Machine-learning estimates, not calculations

crystal, symmetry, system, functional, remark, result
C, Fd-3m, interstitial Co next to interstitial Mn, surrogate HSE, shallow levels aren't counted, (2+/+) thermodynamic transition level above the valence band edge 2.13 eV
Al2O3, C2/m, "W migration by the interstitial mechanism, θ-phase, charge 0", ML-r²SCAN, -, migration barrier 0.91 eV
baddeleyite-type hafnium(IV) oxide, -, oxygen interstitial complexed with an iron substitutional on hafnium (O(i)–Fe(Hf)), ML-HSE, -, pair binding energy for (Fe(Hf)–O(i))^{4-} from Fe(Hf)^{2-} + O(i)^{2-} (isolated defects minus complex) -0.48 eV
Y2O3, Ia-3, "Cl migration by the interstitial mechanism, bixbyite, charge -1", ML-predicted r²SCAN, -, migration barrier 1.58 eV
GaP (gallium monophosphide), -, beryllium in an interstitial position complexed with a strontium substitutional on gallium (Be(i)–Sr(Ga)), ML-HSE, -, pair binding energy for neutral pair from neutral constituents (isolated defects minus complex) 1.55 eV
GaAs (gallium monoarsenide), -, chromium in an interstitial position complexed with a phosphorus substitutional on arsenic (Cr(i)–P(As)), ML-estimated HSE, -, pair binding energy for Fermi energy at the valence band edge (isolated defects minus complex) 0.08 eV
4H-carborundum, No. 186, "Bi(i) migration, q=+1", ML-predicted r²SCAN, -, migration barrier 2.54 eV
Cu, Fm-3m, "Br migration by the vacancy mechanism, fcc, on Cu's site, paired with a vacancy of Cu", ML-predicted r²SCAN, -, migration barrier 0.83 eV
m-zirconium(IV) oxide, -, titanium substitutional on zirconium complexed with a tellurium substitutional on oxygen (Ti(Zr)–Te(O)), ML-predicted HSE, -, pair binding energy for Fermi energy at mid-gap (isolated defects minus complex) 0.98 eV
cassiterite (tin(IV) oxide), -, chlorine in an interstitial position complexed with a carbon substitutional on oxygen (Cl(i)–C(O)), estimated HSE, -, pair binding energy for (C(O)–Cl(i))^{3+} from C(O)^{2+} + Cl(i)^{+} (isolated defects minus complex) 0.34 eV
ordered Hf0.5Zr0.5O2, No. 7, "germanium substitutional on zirconium complexed with a fluorine substitutional on oxygen (Ge(Zr)–F(O)), an ordered alloy", ML-HSE, -, pair binding energy for Fermi energy at the conduction band edge (isolated defects minus complex) 0.14 eV
rhombohedral lithium metatantalate, No. 161, "migration of the N(O)–V(O) pair, q=-1", estimated HSE, -, migration barrier 3.33 eV